# A fitted model's guesses (not simulated directly)

We ran ML-DD-r2SCANH on CaSO4 [P2_13] and found that its estimated bandgap energy is 10.6 eV.
When Ra3Gd2MoO9 [P-3m1] is calculated with ML-HSE, the estimated bandgap energy is 3.0 eV.
When NbLi5O5 [C2/m] is calculated with ML-HSE, the estimated bandgap energy is 4.7 eV.
We ran ML-HSE on SnMgLi2S4 [I-4] and found that its estimated bandgap energy is 3.6 eV.
We ran ML-HSE on Pt4Ni3Ta2 [C2/m] and found that its estimated bandgap energy is 0.0 eV.
We ran ML-HSE on La5C2I9 [P-1] and found that its estimated bandgap energy is 1.7 eV.
When Rb2AuP [Cmcm] is calculated with ML-HSE, the estimated bandgap energy is 1.5 eV.
When CsAcS4 [P21/c] is calculated with ML-HSE, the estimated bandgap energy is 2.7 eV.